At the ML-r²SCAN level, neutral v_Co in FeCoGe₂ (space group R3̄m, #166) (Co-rich conditions) shows an E_f of 0.4 eV.
At the ML-r²SCAN level, neutral v_N in YTiAs₂P₂N₇ (space group P4, #75) (N-rich conditions) shows an E_f of 1.8 eV.
At the ML-r²SCAN level, neutral v_N in ordered Zr₀.₅Ti₂.₅N (space group P3m1, #156) (N-rich conditions) shows an E_f of 4.6 eV.
According to ML-r²SCAN, neutral v_Mn in Y₂MnZrS₆ (space group P2₁/c, #14) (Mn-rich conditions) has an E_f of 3.0 eV.
According to ML-r²SCAN+U, neutral v_O in FrP₂IO₈ (space group C2/m, #12) (O-rich conditions) has an E_f of 1.9 eV.
According to ML-r²SCAN+rVV10, neutral v_S in Na₄In₃AsS₈ (space group R3̄m, #166) (S-rich conditions) has an E_f of 2.4 eV.
According to ML-r²SCAN, neutral v_Ir in Ir₂Ag₃ (space group P4̄c2, #116) (Ir-rich conditions) has an E_f of 1.1 eV.
According to ML-r²SCAN, neutral v_Pt in LaPt₄Au (space group F4̄3m, #216) (Pt-rich conditions) has an E_f of 1.2 eV.